Output of a DFT surrogate for real and hypothetical materials

Formula	Symmetry	Theory	Young's modulus [GPa]
BeRuF6	R-3	ML-r²SCAN+U	58
LaSc3Ti12W2N18	I4/mmm	ML-r²SCAN	405
Zr2Co3NiSn4	C222	ML-r²SCAN	135
MgSc2S4	Cm	ML-r²SCAN	92
ScRh2IrB	P4/mmm	ML-GGA-PBEsol	287
Ba2PdAuSi4	Amm2	ML-r²SCAN	101
ordered Ba1.75Ca0.25CuTeO6	P-1	ML-r²SCAN	135
Be3CB2	Pnma	ML-r²SCAN	427
CaLaPdPt	F-43m	ML-r²SCAN	65
Co3Ti3Si2	P-1	ML-r²SCAN	236
orthorhombic HoRhO3	-	ML-r²SCAN	204
Y5PdSi2	I4/mcm	ML-r²SCAN	75
HgGa2SiN4	I-42m	ML-r²SCAN	233
Hf3Pd2Ni3	P-62m	ML-r²SCAN	133
SrTa2O4	Pbcm	ML-r²SCAN+rVV10	225
ScAl7Ca16O48	Fmmm	ML-r²SCAN	153